Rough figures, taken from calculations and perturbed at random

According to approximate hybrid DFT (HSE06), S on O's site next to Sn on Ga's site in β-Ga2O3 (C2/m) has a (3+/1+) CTL above the VBM of 1.62 eV.